{"formula": "monoclinic TaV4GeS11", "sg": "C2/m, #12", "xc": "ML-r2SCAN+rVV10", "−ε_1/ε_2 at 633 nm": 0.00}
{"formula": "monoclinic Ca2AgN", "sg": "P2_1/m, #11", "xc": "ML-r²SCAN", "Young's modulus [GPa]": 74}